Formula	Symmetry	Method	Wavelength (dip in reflectance) [nm]
SrHo5Rh3O15	Imma, #74	ML-r2SCAN meta-GGA	623
VAu3	I-43m, #217	ML-r2SCAN meta-GGA	536
Sc4Mo3Si	R-3m	ML-r2SCAN meta-GGA	469
Ir2GaZr2	Immm, #71	ML-r2SCAN meta-GGA	499
Y2Ir5Zn12	R-3m, #166	ML-r2SCAN meta-GGA	445
Ca4Zn3Ga8Sn3Ir2	Pmc21	ML-r2SCAN meta-GGA	542
TmLuScFe2Si3	P4/mmm, #123	ML-r2SCAN meta-GGA	467
ZnCr6Rh8Au4	P-31m, #162	ML-r2SCAN meta-GGA	464
Cr2NiCo	P4/mmm, #123	ML-r2SCAN meta-GGA	645
TaCr4Pd	F-43m, #216	ML-r2SCAN meta-GGA	431
Cu2NiIn	Amm2, #38	ML-r2SCAN meta-GGA	488
Ca19Au8N7	Fm-3m	ML-r2SCAN meta-GGA	519